Figure 3. Structure of Ne0.8Zn0.2, whose ML-estimated coefficient of thermal expansion is 38.1 ppm/K. Does anyone have the ML-estimated linear thermal expansion coefficient of Hf2SAl handy?
It's 9.3 10⁻⁶/K.